Estimated by a model fitted to DFT

Q: What does ML-estimated r2SCAN+rVV10 give for the tetragonal FePt (001)/cubic RuGe (110) interface (remark: this method failed a lab check: work of separation)?
A: The ideal work of separation is 3.86 J/m^2.

Task: estimate the ML-estimated r2SCAN+rVV10 result for the orthorhombic HfSi (210)/orthorhombic HfSi2 (010) interface.
Answer: ideal work of separation 3.25 J/m^2